Estimated by a model fitted to DFT

compound	symmetry	system	functional	migration barrier [eV]
ZnO	P6_3mc	Pd hopping between interstitial positions, wurtzite, q=+2	ML-estimated DFT-HSE06	1.04